Estimated by a model fitted to DFT

Q: What does ML-estimated r2SCAN give for Co migration by the interstitial mechanism in ZnO (P63mc) (wurtzite, charge +3)?
A: The migration barrier is 1.35 eV.

Q: What does surrogate HSE06 give for a pair made of a Mg substitutional on Si and the Na interstitial in 4H-SiC?
A: The E$_{b}$ (positive if bound) for neutral pair from neutral constituents is 3.38 eV.